# Predictions of a model fitted to DFT (not first-principles results)

Calculations on GeLa$_{2}$O$_{8}$W (Immm, #71) with ML-r²SCAN yield an α$_{V}$/3 at 300 K of 7.4 ppm/K. With ML-r2SCAN, quasi-harmonic to first order, we obtain for ScTaO4 (Cmmm) a direction-averaged linear expansion coefficient α$_{L}$(300 K) computed with the r2SCAN functional of 4.2 ppm/K. With ML-r2SCAN, quasi-harmonic to first order, we obtain for Ag$_{6}$Al$_{4}$Sr (P$\bar{6}$m2, #187) a direction-averaged linear expansion coefficient α$_{L}$(300 K) computed with the r2SCAN functional of 17.8 ppm/K. With ML-r2SCAN, quasi-harmonic to first order, we obtain for Hf$_{2}$Ti$_{6}$W$_{3}$Zr (P4/m, #83) a direction-averaged linear expansion coefficient α$_{L}$(300 K) computed with the r2SCAN functional of 6.9 ppm/K. With ML-r²SCAN, we obtain for IrNbSiY$_{2}$Zr (I$\bar{4}$, #82) an α$_{V}$/3 at 300 K of 8.1 ppm/K. With ML-r2SCAN+rVV10, quasi-harmonic to first order, we obtain for Hf2BeGeTe (P-6m2) a direction-averaged linear expansion coefficient α$_{L}$(300 K) computed with the r2SCAN functional of 8.3 ppm/K. Calculations on In$_{8}$IrRh$_{2}$Sn$_{4}$ (Pm, #6) with ML-r2SCAN, quasi-harmonic to first order yield a direction-averaged linear expansion coefficient α$_{L}$(300 K) computed with the r2SCAN functional of 13.3 ppm/K. With ML-r2SCAN+rVV10, we obtain for AsSc$_{3}$ (P4$_{2}$/n, #86) an α$_{V}$/3 at 300 K of 10.5 ppm/K. With ML-r2SCAN, quasi-harmonic to first order, we obtain for CuO$_{6}$Pt$_{2}$RuSb$_{2}$Se$_{6}$ (P1, #1) a direction-averaged linear expansion coefficient α$_{L}$(300 K) computed with the r2SCAN functional of 7.4 ppm/K. Calculations on AuCuSr (Cmcm, #63) with ML-r2SCAN, quasi-harmonic to first order yield a direction-averaged linear expansion coefficient α$_{L}$(300 K) computed with the r2SCAN functional of 18.4 ppm/K. Calculations on NaO$_{3}$Ta (R3c, #161) with ML-r²SCAN yield an α$_{V}$/3 at 300 K of 11.3 ppm/K. With ML-r2SCAN, quasi-harmonic to first order, we obtain for AsPS$_{5}$Sn$_{2}$ (P$\bar{6}$2m, #189) a direction-averaged linear expansion coefficient α$_{L}$(300 K) computed with the r2SCAN functional of 21.1 ppm/K.